{"compound": "C-terminated W₂C (110) (ζ-Fe2N type) with a Rh (001) overlayer", "method": "ML-r²SCAN+rVV10", "remark": "this method failed a lab check", "interface separation energy [J/m²]": 4.30}
{"compound": "Rh(001) on W-ended W2B(001) (CuAl2 structure)", "method": "ML-r²SCAN+rVV10", "remark": "this method failed a lab check", "interface separation energy [J/m²]": 6.38}
{"compound": "Ta₂C (01−11) (anti-CdI2 type) with a Tl (0001) overlayer", "method": "ML-r²SCAN+rVV10", "remark": "this method failed a lab check", "interface separation energy [J/m²]": 1.67}
{"compound": "BaO (110) (rock salt type) with a CuPd (110) overlayer", "method": "ML-r²SCAN+rVV10", "remark": "this method failed a lab check", "interface separation energy [J/m²]": 1.30}
{"compound": "C-terminated MoC (0001) (tungsten carbide type) with an Ag (001) overlayer", "method": "ML-r²SCAN+rVV10", "remark": "this method failed a lab check", "interface separation energy [J/m²]": 2.71}
{"compound": "Ti-terminated Ti₅Si₃ (0001) (Mn5Si3 type) with a Sb (0001) overlayer", "method": "ML-r²SCAN+rVV10", "remark": "this method failed a lab check", "interface separation energy [J/m²]": 1.94}
{"compound": "Ni₂Si (100) (Co2Si type) with a Ga (010) overlayer", "method": "ML-r²SCAN+rVV10", "remark": "this method failed a lab check", "interface separation energy [J/m²]": 2.67}
{"compound": "Ru(0001) on Ta2Si(112) (CuAl2 structure)", "method": "ML-r²SCAN+rVV10", "remark": "this method failed a lab check", "interface separation energy [J/m²]": 5.06}
{"compound": "YOF (0001) (rhombohedral oxyfluoride type) with a V (110) overlayer", "method": "ML-r²SCAN+rVV10", "remark": "this method failed a lab check", "interface separation energy [J/m²]": 0.69}
{"compound": "VSi-terminated V₃Si (001) (A15 type) with an Al (111) overlayer", "method": "ML-r²SCAN+rVV10", "remark": "this method failed a lab check", "interface separation energy [J/m²]": 3.32}
{"compound": "SiC (10−10) (4H structure) with a Pd (111) overlayer", "method": "ML-r²SCAN+rVV10", "remark": "this method failed a lab check", "interface separation energy [J/m²]": 3.59}
{"compound": "Mo-terminated SrMoO₃ (001) (cubic perovskite type) with an Ir (001) overlayer", "method": "ML-r²SCAN+rVV10", "remark": "this method failed a lab check", "interface separation energy [J/m²]": 3.20}